Estimates for ideal, clean interfaces

surrogate r²SCAN+rVV10 run on D019 Ti3Al(10-10)/ilmenite-type CaSnO3(01-12) interface (remark: this method failed a lab check: work of separation) finished: work per unit area to separate the interface into two free surfaces = 3 J m⁻²
surrogate r²SCAN+rVV10 run on P-4m2 AlGaAs2(001) [zincblende (100)] on Pnma CaZrO3(010) finished: work per unit area to separate the interface into two free surfaces = 1.3 J m⁻²
surrogate r²SCAN+rVV10 run on hexagonal CdSe(10-10)/tetragonal TlInTe2(100) interface finished: work per unit area to separate the interface into two free surfaces = 0.3 J m⁻²
surrogate r²SCAN+rVV10 run on tetragonal Co2B(101)/hexagonal Ho(0001) interface finished: work per unit area to separate the interface into two free surfaces = 4.1 J m⁻²
surrogate r²SCAN+rVV10 run on Cu3Au-type HfIr3(100)/tetragonal Nb5Se4(110) interface finished: work per unit area to separate the interface into two free surfaces = 2.9 J m⁻²
surrogate r²SCAN+rVV10 run on monoclinic MoO2(10-1)/cubic YPd3(110) interface finished: work per unit area to separate the interface into two free surfaces = 1.8 J m⁻²
surrogate r²SCAN+rVV10 run on rhombohedral Ni3S2(10-11)/tetragonal Sr3Ti2O7(001) interface (remark: this method failed a lab check: work of separation) finished: work per unit area to separate the interface into two free surfaces = 1.1 J m⁻²
surrogate r²SCAN+rVV10 run on tetragonal NbAs(001)/cubic PbTe(100) interface (remark: this method failed a lab check: work of separation) finished: work per unit area to separate the interface into two free surfaces = 2.3 J m⁻²
surrogate r²SCAN+rVV10 run on Ce(001) on CaF2(111) (fluorite structure) (remark: this method failed a lab check: a work of adhesion's change between two substrates) finished: reversible work per unit area to separate the interface into two free surfaces = 0.7 J m⁻²
surrogate r²SCAN+rVV10 run on rhombohedral Ni3S2(21-31)/rhombohedral CuFeO2(01-12) interface (remark: this method failed a lab check: work of separation) finished: work per unit area to separate the interface into two free surfaces = 0.7 J m⁻²
surrogate r²SCAN+rVV10 run on tetragonal Cu2CdGeSe4(103)/cubic Ge(110) interface finished: work per unit area to separate the interface into two free surfaces = 1.2 J m⁻²
surrogate r²SCAN+rVV10 run on 1T-PtTe2(0001)/β-Li3Sb(111) interface (remark: this method failed a lab check: work of separation) finished: work per unit area to separate the interface into two free surfaces = 0.6 J m⁻²
surrogate r²SCAN+rVV10 run on CsCl-type VTc(110)/hexagonal TiB2(0001) interface finished: work per unit area to separate the interface into two free surfaces = 5.8 J m⁻²
surrogate r²SCAN+rVV10 run on I4/mmm XeF2(101) on R-3 ZnSnF6(01-12) finished: work per unit area to separate the interface into two free surfaces = 0.3 J m⁻²
surrogate r²SCAN+rVV10 run on Zr(0001) bonded to TaB(111) (CrB type) (remark: this method has passed no lab check, and failed one on pairs that react) finished: reversible work per unit area to separate the interface into two free surfaces = 4.7 J m⁻²
surrogate r²SCAN+rVV10 run on Co2Si-type Ni2Ge(001)/cubic BaO(100) interface (remark: this method failed a lab check: work of separation) finished: work per unit area to separate the interface into two free surfaces = 1.6 J m⁻²